Estimated by a model fitted to DFT

ML-predicted r2SCAN+rVV10 predicts that L21 Co2FeAl (100) on a hexagonal CdS (10-10) substrate (remark: this method failed a lab check: work of separation) has an interfacial work of separation of 1.7 J/m2.
ML-predicted r2SCAN+rVV10 predicts that cubic SrHg (110) on a bcc Mo (110) substrate has an interfacial work of separation of 2.3 J/m2.
ML-predicted r2SCAN+rVV10 predicts that hexagonal Pd2Si (10-10) on a cubic YB6 (110) substrate has an interfacial work of separation of 2.5 J/m2.
ML-predicted r2SCAN+rVV10 gives CsCl-type TbZn (100) on a trigonal Ta2C (01-11) substrate an interfacial work of separation of 3.2 J/m2.
ML-predicted r2SCAN+rVV10 gives hexagonal NbSi2 (0001) on a tetragonal YSi2 (001) substrate an interfacial work of separation of 2.5 J/m2.
ML-predicted r2SCAN+rVV10 gives Pca21 HfO2(110) on P2/c ScNbO4(110) an interfacial work of separation of 3 J/m2.
ML-predicted r2SCAN+rVV10 predicts that tetragonal TiAlN2 (001) [rock salt (100)] on a cubic YSe (100) substrate has an interfacial work of separation of 1 J/m2.
ML-predicted r2SCAN+rVV10 gives Fm-3m Pb(100) on R-3m TlBiS2(0001) (remark: this method failed a lab check: work of separation) an interfacial work of separation of 0.4 J/m2.
ML-predicted r2SCAN+rVV10 gives cubic SrTl (100) on an orthorhombic Ru5Si3 (010) substrate an interfacial work of separation of 2.5 J/m2.
ML-predicted r2SCAN+rVV10 gives Im-3m Ta(110) on Pnnm Zr2Se(110) an interfacial work of separation of 3.1 J/m2.
ML-predicted r2SCAN+rVV10 predicts that Pm-3m SrTiO3(100) on P-31m SrSb2O6(10-12) has an interfacial work of separation of 1.4 J/m2.
ML-predicted r2SCAN+rVV10 predicts that tetragonal BaNb4O6 (001) on a monoclinic TiO (20-1) substrate has an interfacial work of separation of 2.6 J/m2.
ML-predicted r2SCAN+rVV10 predicts that Pnma TiSi(210) on Fm-3m LiCl(100) (remark: this method failed a lab check: work of separation) has an interfacial work of separation of 0.5 J/m2.
ML-predicted r2SCAN+rVV10 predicts that P42/mnm CrO2(100) on P213 CoSi(100) has an interfacial work of separation of 2.2 J/m2.
ML-predicted r2SCAN+rVV10 predicts that P63/mmc Re(10-10) on Fd-3m YIr2(111) has an interfacial work of separation of 4.7 J/m2.
ML-predicted r2SCAN+rVV10 predicts that R-3m LiPb(10-11) on Fm-3m RbBr(100) (remark: this method failed a lab check: work of separation) has an interfacial work of separation of 0.3 J/m2.
ML-predicted r2SCAN+rVV10 predicts that hcp Os (10-11) on a rutile IrO2 (100) substrate has an interfacial work of separation of 3.8 J/m2.
ML-predicted r2SCAN+rVV10 predicts that P63/mmc Hf(0001) on I4/mmm WSi2(001) has an interfacial work of separation of 4.5 J/m2.
ML-predicted r2SCAN+rVV10 predicts that hexagonal TaB2 (10-11) on a hexagonal Hf (10-11) substrate has an interfacial work of separation of 4.4 J/m2.
ML-predicted r2SCAN+rVV10 gives cubic RbF (100) on a zinc-blende BeTe (100) substrate an interfacial work of separation of 1 J/m2.
ML-predicted r2SCAN+rVV10 gives Fm-3m NaF(100) on I-42d MgGeAs2(110) an interfacial work of separation of 0.3 J/m2.
ML-predicted r2SCAN+rVV10 predicts that P4/mmm MnPt(110) on Pnma SrV2O6(001) (remark: this method failed a lab check: work of separation) has an interfacial work of separation of 1.1 J/m2.
ML-predicted r2SCAN+rVV10 predicts that fcc Au (111) on a tetragonal GeO2 (101) substrate (remark: this method failed a lab check: work of separation) has an interfacial work of separation of 0.7 J/m2.
ML-predicted r2SCAN+rVV10 gives I41/amd ZrSiO4(100) on I-42d CuGaS2(101) an interfacial work of separation of 0.6 J/m2.